Learned estimates of DFT results (not first-principles results):

With ML-r²SCAN+rVV10, we obtain for LuSc3Ta2Sn2N8 (P-3m1, trigonal) a heat of formation of -1.46 eV atom⁻¹.